| compound | symmetry | case | functional | remark | result |
|---|---|---|---|---|---|
| a-HfO2 with a Ga3Be overlayer | - | - | ML-r2SCAN meta-GGA | a learned potential made the glass | ideal work of separation with unrelaxed surfaces 1.59 J m⁻² |
| SmHfZr4GeNbS16 | P222_1 | (110) slab | ML-r2SCAN meta-GGA | - | E_surf 0.42 J m⁻² |
| AcBN | R-3m | (01-18) slab | ML-r2SCAN+rVV10 | - | work function Φ 2.23 eV |
| Ag5YSe4 | Immm | - | ML-r2SCAN meta-GGA | - | hole effective mass mh* 0.40 mₑ |
| Ti6Zr9La10O45 | C2/m | - | ML-r2SCANh | - | formation energy per atom -3.71 eV/atom |
| ordered In0.5Ga0.5N | I-42d | N_Ga | ML-r2SCAN with HSE06 band edges | further charges may be stable | (+1/0) level relative to the valence band maximum 1.43 eV |
| a-Hf0.9Sr0.1O1.63N0.18–Si3Ge interface | - | - | ML-r2SCAN with hybrid band edges | a learned potential made the glass; this method failed a lab check | electron injection barrier 1.74 eV |
| ordered MoSe1.5S0.5 | P-6m2 | - | ML-r2SCAN+rVV10 | - | low-frequency dielectric constant 13.1 |
| Tc2WP12 | C2/c | (010) slab | ML-r2SCAN meta-GGA | - | DFT-r2SCAN HCOO adsorption energy -1.61 eV |
| CsCa4Zn4Te2As7 | I-43m | - | ML-r2SCAN+rVV10 | - | formation energy per atom -0.84 eV/atom |
| CsMn(SeO4)(OH) | P21/c | at 300 K | ML-r2SCAN+U | - | lattice thermal conductivity without isotope scattering 1.05 W/m·K |
| Cu(001) on CaF2(111) (fluorite structure) | - | - | ML-r2SCAN+rVV10 with HSE06 band edges | - | n-type Schottky barrier height 3.70 eV |